ML-HSE06 gives CoSr₂HgO₅ in #140 an optical refractive index of 2.22.
ML-r2SCAN and r2SCAN+rVV10 gives Li3Sb in P63/mmc an optical refractive index of 2.71.
ML-HSE06 gives Rb4UO5 in Cm an optical refractive index of 1.71.
ML-HSE06 gives CoKRb₂F₆ in #71 an optical refractive index of 1.459.
ML-HSE06, on the structure from r2SCAN+U, of the electrons alone, at long wavelengths gives Ba2CoGe2O7 in P-421m an optical refractive index of 1.75.
ML-HSE06 predicts that C₁₁H₁₁N₃O₇ in #2 has an optical refractive index of 1.665.
ML-r²SCAN predicts that Bi₃LaO₆ in #148 has an optical refractive index of 2.27.
ML-r²SCAN gives Na3LaZn2HgSe6 in R-3 an optical refractive index of 2.49.
ML-r2SCAN and r2SCAN+rVV10 gives InPSe₃O in #1 an optical refractive index of 2.35.
ML-HSE06 predicts that YbSrC₄N₇ in #186 has an optical refractive index of 1.71.
ML-HSEsol, of the electrons alone, at long wavelengths predicts that Cd₃MgSi₄As₈ in #9 has an optical refractive index of 3.18.
ML-HSE06 predicts that MgCa₂SbAs in #36 has an optical refractive index of 2.86.
ML-HSE06 gives NiY₂SiO₆ in #122 an optical refractive index of 1.90.
ML-r2SCANh, of the electrons alone, at long wavelengths predicts that BaSc₂Se₄O₁₂ in #2 has an optical refractive index of 1.79.
ML-r2SCAN and r2SCAN+rVV10 predicts that NH₄ZnBr₃ in #2 has an optical refractive index of 1.76.
ML-HSE06 gives GeGaS₂ in #26 an optical refractive index of 2.70.